Surrogate-model predictions

| Compound | Theory | Remark | Work of separation [J/m2] |
|---|---|---|---|
| Ti<sub>3</sub>AlN(110) [Pm-3m]/KDyS<sub>2</sub>(10-14) [R-3m] | estimated r2SCAN+rVV10 | this method failed a lab check: work of separation | 1.8 |
| HoS(100) [Fm-3m]/VIr<sub>3</sub>(111) [Pm-3m] | estimated r2SCAN+rVV10 | - | 2.5 |
| Ca(111) on CaZrO3(001) (orthorhombic perovskite structure) | estimated r2SCAN+rVV10 | this method failed a lab check: a work of adhesion's change between two substrates | 1.1 |
| Mo<sub>3</sub>Al<sub>2</sub>C(100) [P4<sub>1</sub>32]/BaS<sub>3</sub>(001) [P-42<sub>1</sub>m] | estimated r2SCAN+rVV10 | this method failed a lab check: work of separation | 2.7 |
| LaGa<sub>2</sub>(0001) [P6/mmm]/VIr<sub>3</sub>(110) [Pm-3m] | estimated r2SCAN+rVV10 | - | 4 |
| Cu<sub>3</sub>Al(001) [Pmmn]/PdGe(101) [Pnma] | estimated r2SCAN+rVV10 | - | 2.7 |
| YGa<sub>2</sub>(0001) [P6/mmm]/CuGaS<sub>2</sub>(110) [I-42d] | estimated r2SCAN+rVV10 | this method failed a lab check: work of separation | 2.3 |
| Pm-3m ScAl3(100) on I-42d ZnSnAs2(110) | estimated r2SCAN+rVV10 | this method failed a lab check: work of separation | 1.4 |